Surrogate-model predictions

Task: estimate the ML-predicted r2SCAN+rVV10 result for Fm-3m Rb2S(111) on Pnma NdGaO3(110).
Answer: work of separation 0.91 J m-2

Task: estimate the ML-predicted r2SCAN+rVV10 result for a zinc-blende BeTe(110)/cubic Si(111) junction.
Answer: work of separation 1.19 J m-2

Q: What does ML-predicted r2SCAN+rVV10 give for a monoclinic ZrSe3(001)/monoclinic PbTi3O7(100) junction?
A: The work of separation is 0.29 J m-2.

Task: estimate the ML-predicted r2SCAN+rVV10 result for a cubic BaMoO3(111)/cubic NdB6(111) junction.
Answer: work of separation 2.76 J m-2

Task: estimate the ML-predicted r2SCAN+rVV10 result for a Sc(0001) coating on Nb-terminated Nb2AlC(0001) (211 MAX structure) (remark: this method has passed no lab check, and failed one on pairs that react).
Answer: work of separation 4.01 J m-2

Q: What does ML-predicted r2SCAN+rVV10 give for an orthorhombic ScAlO3(001)/monoclinic Cu2GeS3(010) junction?
A: The work of separation is 1.39 J m-2.

Q: What does ML-predicted r2SCAN+rVV10 give for Pm-3m K3OI(110) on P2/c InTaO4(110)?
A: The work of separation is 0.76 J m-2.

Task: estimate the ML-predicted r2SCAN+rVV10 result for a fcc Rh(110)/tetragonal Pd4Se(100) junction.
Answer: work of separation 3.85 J m-2

Q: What does ML-predicted r2SCAN+rVV10 give for a trigonal Ti3O(0001)/rhombohedral B(10-11) junction (remark: this method failed a lab check: work of separation)?
A: The work of separation is 5.59 J m-2.

Task: estimate the ML-predicted r2SCAN+rVV10 result for a cubic Rb2O(111)/hexagonal GaS(0001) junction.
Answer: work of separation 0.33 J m-2

Task: estimate the ML-predicted r2SCAN+rVV10 result for a fcc Au(110)/α-CdP2(100) junction (remark: this method failed a lab check: work of separation).
Answer: work of separation 1.46 J m-2

Q: What does ML-predicted r2SCAN+rVV10 give for Pm-3n Nb3Sn(100) on Pnma YScO3(100) (remark: this method failed a lab check: work of separation)?
A: The work of separation is 1.82 J m-2.

Q: What does ML-predicted r2SCAN+rVV10 give for a cubic Ir3Ge7(110)/fcc Pd(100) junction?
A: The work of separation is 3.65 J m-2.

Q: What does ML-predicted r2SCAN+rVV10 give for Pm-3m LaPb3(100) on Cmcm TiSi2(001)?
A: The work of separation is 1.71 J m-2.

Task: estimate the ML-predicted r2SCAN+rVV10 result for a fcc Cu(100)/tetragonal TaMoN(001) junction.
Answer: work of separation 2.13 J m-2

Q: What does ML-predicted r2SCAN+rVV10 give for P21/c Pt5Se4(001) on Fm-3m BaSe(100) (remark: this method failed a lab check: work of separation)?
A: The work of separation is 0.71 J m-2.

Q: What does ML-predicted r2SCAN+rVV10 give for a cubic Sr3SnO(100)/orthorhombic HfSi2(010) junction?
A: The work of separation is 2.23 J m-2.

Task: estimate the ML-predicted r2SCAN+rVV10 result for C2/m TaSb2(20-1) on Pmmm KAuO2(011) (remark: this method failed a lab check: work of separation).
Answer: work of separation 0.64 J m-2

Task: estimate the ML-predicted r2SCAN+rVV10 result for a tetragonal Hf2Ge(112)/cubic Co2MnSi(111) junction.
Answer: work of separation 4.18 J m-2

Task: estimate the ML-predicted r2SCAN+rVV10 result for a tetragonal TiAl(101)/bcc Li(110) junction.
Answer: work of separation 1.8 J m-2

Q: What does ML-predicted r2SCAN+rVV10 give for P21/m ZrTe3(10-1) on Pm-3m FeCo(110)?
A: The work of separation is 2.06 J m-2.

Q: What does ML-predicted r2SCAN+rVV10 give for a cubic CuI(110)/orthorhombic Ca2Ge(100) junction?
A: The work of separation is 0.76 J m-2.

Q: What does ML-predicted r2SCAN+rVV10 give for an orthorhombic NiSi(001)/CsCl-type YbIn(100) junction?
A: The work of separation is 2.5 J m-2.

Task: estimate the ML-predicted r2SCAN+rVV10 result for a cubic LaPd3(110)/rhombohedral Ti8C5(01-15) junction.
Answer: work of separation 3.47 J m-2